Estimates for ideal, clean interfaces

the YIr$_{2}$(110)/Ti(10-11) interface was studied in ML-r2SCAN+rVV10, where its work of separation equals 5.38 J/m².
Within ML-r2SCAN+rVV10, Pmmn Cu3Sn(021) on I4/m Ti5Se4(110) is found to have a work of separation of 1.14 J/m².
Within ML-r2SCAN+rVV10, the AgBr(100)/UO$_{3}$(100) interface is found to have a work of separation of 0.47 J/m².
the Ir$_{4}$Si$_{5}$(001)/LuMg(110) interface was studied in ML-r2SCAN+rVV10, where its work of separation equals 3.34 J/m².